Properties predicted by machine learning for real and hypothetical materials (not calculations):

Within ML-DFT-HSE06, triclinic Cu3MoSi8Ge12 [P1] is found to have a predicted E_g of 0.04 eV.
Within ML-DFT-r2SCAN, monoclinic SrAs2O6(110) [C2/c] (from the bulk band edges) is found to have an ionization energy of 6.87 eV.